Estimates, from a fitted model

Columns: ML-estimated electron affinity [electron volts]; ML-estimated rigidity modulus [GPa]; ML-estimated volume per atom [Å³]; ML-estimated θ_D [K]
KAu (Pm-3m), 2.0, 10, 30.2, 148
CdDyNaSe₃, 3.0, 19, 26.0, 199
Ba₂GeRb₄Se₆, 1.9, 10, 35.1, 161
AlBN₂, 1.5, 180, 8.38, 1147
Mg₅Se₁₃Zn₈, 3.7, 22, 23.8, 261
Zr0.558Sn0.372Se2 (P-3m1), 5.1, 21, 25.7, 201
Pd₀.₆₄Mn₀.₃₆S₂, 4.8, 26, 18.85, 275
CuOsS₂ (No. 14), 4.8, 39, 16.74, 265
Ag₂Ge₂Hg₃Se₈, 4.8, 15, 25.9, 161
FeO₃Te, 3.0, 35, 13.43, 338
Al₂Co₃Li₂O₇, 2.4, 74, 9.42, 598
SnH₅CI₁.₄₅Br₁.₅₅N₂, 3.9, 5.5, 19.17, 151
GeO (Pnma), 3.6, 31, 15.01, 353
Sc0.05Tm0.95N, 3.0, 140, 13.78, 489